Machine-learning estimates for materials that may not exist (not simulated directly):

ML-r2SCAN+rVV10 predicts that Ta8PdTe (P4/mmm) has a formation energy per atom of -0.1 eV atom⁻¹.

ML-r²SCAN predicts that Ac2MgO4 (Pnma) has a formation energy per atom of -3.3 eV atom⁻¹.